Surrogate-model predictions

ML-predicted r²SCAN+rVV10 gives cubic GaAs (110) deposited on tetragonal Tb₂O₂Te (103) a work per unit area to separate the interface into two free surfaces of 0.61 J/m^2.
ML-predicted r²SCAN+rVV10 gives tetragonal MnPd (001) deposited on cubic TmTl (100) a work per unit area to separate the interface into two free surfaces of 2.72 J/m^2.
ML-predicted r²SCAN+rVV10 predicts that monoclinic ZrS₃ (001) deposited on rhombohedral RhF₃ (01-12) has a work per unit area to separate the interface into two free surfaces of 0.48 J/m^2.
ML-predicted r²SCAN+rVV10 gives tetragonal Bi₂O₂Te (101) deposited on rhombohedral Sr₂NI (0001) a work per unit area to separate the interface into two free surfaces of 0.21 J/m^2.